Properties predicted by machine learning for materials that may not exist (not first-principles results).

an ML model of the study of a defect (r2SCAN, against HSE06's band edges) run on Be5Al6Si5As16 (space group P-4), C on Si's site (remark: further charges may be stable) finished: defect formation energy E_f (E_F at midgap, most favorable chemical potentials) = 2.3 eV
ML-r2SCAN+rVV10 with HSE06 band edges run on Al2Hg2Se5 (space group P-3m1), Se antisite on the Al site, under the most favorable growth conditions for the defect (remark: further charges may be stable) finished: formation energy with the Fermi level at midgap = 0.8 eV
an ML model of the study of a defect (r2SCAN, against HSE06's band edges) run on NaAl2PSe2 (space group P-4m2), Br on Se's site (remark: further charges may be stable) finished: defect formation energy E_f (E_F at midgap, most favorable chemical potentials) = 0.3 eV
ML-r2SCAN+rVV10 with HSE06 band edges run on TiCuNaSe3 (space group P21/m), Ti-site vacancy, under the most favorable growth conditions for the defect (remark: further charges may be stable) finished: formation energy with the Fermi level at midgap = 1.2 eV
ML-r2SCAN with HSE06 band edges run on Sn3Ba2O8 (space group C2/m), Ti interstitial, under the most favorable growth conditions for the defect (remark: further charges may be stable) finished: formation energy with the Fermi level at midgap = 0.7 eV
ML-r2SCAN with HSE06 band edges run on CdHgMg2S4 (space group P-42m), As incorporated on the S sublattice, under the most favorable growth conditions for the defect (remark: further charges may be stable) finished: formation energy with the Fermi level at midgap = 2.2 eV
ML-r2SCAN with HSE06 band edges run on CuBSe2 (space group I-42d), F on Se's site, in the growth that favours it most (remark: further charges may be stable) finished: formation energy with the Fermi level at midgap = 2.3 eV
an ML model of the study of a defect (r2SCAN, against HSE06's band edges, with one trapped carrier's self-interaction removed) run on Ge3SiO8 (space group P3221), interstitial K (remark: further charges may be stable) finished: defect formation energy E_f (E_F at midgap, most favorable chemical potentials) = -0.1 eV
ML-r2SCAN with HSE06 band edges run on V2ZrCaO8 (space group I-4m2), Ir incorporated on the O sublattice, under the most favorable growth conditions for the defect (remark: further charges may be stable) finished: formation energy with the Fermi level at midgap = 3.1 eV
ML-r2SCAN with HSE06 band edges run on lanthanum selenite (space group Pnma), N incorporated on the O sublattice, under the most favorable growth conditions for the defect (remark: further charges may be stable) finished: formation energy with the Fermi level at midgap = 3.1 eV
ML-r2SCAN+rVV10 with HSE06 band edges run on MgZnTe2 (space group I-42d), P on Te's site, in the growth that favours it most (remark: further charges may be stable) finished: formation energy with the Fermi level at midgap = 0.4 eV
ML-r2SCAN with HSE06 band edges run on AlZnAsSe (space group R3m), N incorporated on the Se sublattice, under the most favorable growth conditions for the defect (remark: further charges may be stable) finished: formation energy with the Fermi level at midgap = 2.2 eV
ML-r2SCAN with HSE06 band edges run on potassium thioantimonite (space group P63/mmc), Gd incorporated on the K sublattice, under the most favorable growth conditions for the defect (remark: further charges may be stable) finished: formation energy with the Fermi level at midgap = 1.9 eV
ML-r2SCAN+rVV10 with HSE06 band edges run on GaInNd6S11 (space group Pc), S antisite on the Nd site, under the most favorable growth conditions for the defect (remark: further charges may be stable) finished: formation energy with the Fermi level at midgap = 1.8 eV
ML-r2SCAN with HSE06 band edges run on Cu2ZnSnSeS3 (space group P1), Tb on Sn's site, in the growth that favours it most (remark: further charges may be stable) finished: formation energy with the Fermi level at midgap = 1.6 eV
an ML model of the study of a defect (r2SCAN, against HSE06's band edges) run on Ga4Sr3O9 (space group P-1), H interstitial (remark: further charges may be stable) finished: defect formation energy E_f (E_F at midgap, most favorable chemical potentials) = 0.1 eV
ML-r2SCAN with HSE06 band edges run on magnesium metatitanate (space group R3c), Fe incorporated on the Mg sublattice, under the most favorable growth conditions for the defect (remark: further charges may be stable) finished: formation energy with the Fermi level at midgap = -0.6 eV
ML-r2SCAN with HSE06 band edges run on C3H6LiO7P (space group P-1), Er incorporated on the Li sublattice, under the most favorable growth conditions for the defect (remark: further charges may be stable) finished: formation energy with the Fermi level at midgap = 3.8 eV
ML-r2SCAN+rVV10 with HSE06 band edges run on Ge4Se9 (space group Pca21), Br incorporated on the Se sublattice, under the most favorable growth conditions for the defect (remark: further charges may be stable) finished: formation energy with the Fermi level at midgap = 1.5 eV
ML-r2SCAN with HSE06 band edges run on magnesium metagermanate (space group Cmcm), Cl incorporated on the O sublattice, under the most favorable growth conditions for the defect (remark: further charges may be stable) finished: formation energy with the Fermi level at midgap = 2.5 eV
ML-r2SCAN with HSE06 band edges run on SrBa5O6 (space group C2/m), F incorporated on the O sublattice, under the most favorable growth conditions for the defect (remark: further charges may be stable) finished: formation energy with the Fermi level at midgap = -1.4 eV
ML-r2SCAN with HSE06 band edges run on barium silicofluoride (space group R-3m), Al incorporated on the Si sublattice, under the most favorable growth conditions for the defect (remark: further charges may be stable) finished: formation energy with the Fermi level at midgap = -1.7 eV
ML-r2SCAN with HSE06 band edges run on gallia (space group Pccn), Lu incorporated on the O sublattice, under the most favorable growth conditions for the defect (remark: further charges may be stable) finished: formation energy with the Fermi level at midgap = 3.0 eV
ML-r2SCAN with HSE06 band edges run on CuYO2 (space group P63/mmc), Pd incorporated on the Y sublattice, under the most favorable growth conditions for the defect (remark: further charges may be stable) finished: formation energy with the Fermi level at midgap = 1.6 eV
an ML model of the study of a defect (r2SCAN, against HSE06's band edges) run on SnZnCu2Te2Se2 (space group C2), Ce incorporated on the Zn sublattice (remark: further charges may be stable) finished: defect formation energy E_f (E_F at midgap, most favorable chemical potentials) = 1.9 eV
ML-r2SCAN with HSE06 band edges run on zinc diphosphate (space group C2/m), In incorporated on the Zn sublattice, under the most favorable growth conditions for the defect (remark: further charges may be stable) finished: formation energy with the Fermi level at midgap = 0.1 eV
ML-r2SCAN+rVV10 with HSE06 band edges run on ZnCaTeS (space group R3m), Li interstitial, under the most favorable growth conditions for the defect (remark: further charges may be stable) finished: formation energy with the Fermi level at midgap = 0.5 eV
ML-r2SCAN with HSE06 band edges run on CuSiAgHgS4 (space group I-4), Mn incorporated on the Cu sublattice, under the most favorable growth conditions for the defect (remark: further charges may be stable) finished: formation energy with the Fermi level at midgap = 0.1 eV
ML-r2SCAN with HSE06 band edges run on Ag3Al3Ge3Te4S8 (space group P1), Ge antisite on the Al site, under the most favorable growth conditions for the defect (remark: further charges may be stable) finished: formation energy with the Fermi level at midgap = 0.6 eV
ML-r2SCAN+rVV10 with HSE06 band edges run on SnBi4Te7 (space group P-3m1), Te-site vacancy, under the most favorable growth conditions for the defect (remark: further charges may be stable) finished: formation energy with the Fermi level at midgap = 1.3 eV
ML-r2SCAN with HSE06 band edges run on SnHfSi2O7 (space group C2), Nb incorporated on the Hf sublattice, under the most favorable growth conditions for the defect (remark: further charges may be stable) finished: formation energy with the Fermi level at midgap = 1.2 eV
ML-r2SCAN+rVV10 with HSE06 band edges run on HgCu2GeSe3S (space group Cm), S-site vacancy, under the most favorable growth conditions for the defect (remark: further charges may be stable) finished: formation energy with the Fermi level at midgap = 1.1 eV